Estimates, from a fitted model

For each compound: ML-estimated polycrystalline shear modulus [GPa]; ML-estimated bulk modulus [GPa]; ML-estimated heat conductivity [W/m·K]; ML-estimated formation enthalpy [eV/atom]
Pnma MgSeO₃, 60, 90, 3.02, -1.89
Zn₃RhC₆O₁₂, 24.2, 51, 2.40, -1.37
BiN, 50, 76, 9.3, 0.37
TaN₀.₀₁₉₇B₁.₉₅₀₃, 226, 340, 74, -0.66
P1̄ Be₁₃As₁₀, 61, 80, 11.5, -0.28
AlBr₂, 5.2, 10, 2.10, -1.21
Au2S3, 14.3, 30, 3.08, 0.00
TbEu₄CoBr₆O₄, 20.3, 40, 1.55, -2.69
P6₃/mmc Si₀.₉₂C₀.₀₈, 69, 100, 25.1, 0.01
Mg₀.₃₇Al₀.₆₃B₂, 134, 170, 117, -0.23
P2₁/c CuNd₂OsO₆, 49.5, 160, 2.72, -2.42
P63/mmc Zr3GeC2, 116, 180, 27.4, -1.02
P63/mmc Ca2ZnSb2, 24.2, 43, 1.50, -0.85
Cs₂K₂Er₂GeF₁₄, 15.2, 33, 1.04, -3.55
MnCoRu, 101, 190, 26.1, -0.05
LaAlCu4, 36.8, 90, 21.6, -0.27
Re₂Ge, 97, 260, 11.3, -0.01
NbCoIr, 124, 280, 15.5, -0.36
Mn₀.₆Cr₀.₄Si₂, 138, 160, 7.9, -0.28
W6Cu2N3Cl17, 13.0, 27, 1.72, -0.87
Pb₀.₉₄S₀.₉₅O₀.₀₅, 29.2, 53, 1.75, -0.51
SnCl₁.₉₂F₀.₀₈, 9.2, 24, 0.66, -1.15
MnNb₁₂BC₃, 107, 230, 8.4, -0.39
Hf₄Co₇Si₆, 123, 200, 7.5, -0.78
CsBaF₃, 16.1, 37, 1.55, -3.64
HgTe₂O₅, 17.6, 41, 1.17, -0.97
InFe₂B₂, 87, 150, 13.2, -0.15
Cr₂C, 136, 240, 10.1, -0.16
ZrC₀.₉₀₂₄N₀.₀₅₇₆, 170, 220, 28.7, -1.10
Ir0.83Co0.17O2, 88, 280, 57, -0.89
Tb₀.₁Er₀.₉Si₁.₆₇, 56, 100, 14.0, -0.68
Fe₀.₀₂Mn₀.₉₈B₂, 147, 170, 43.0, -0.23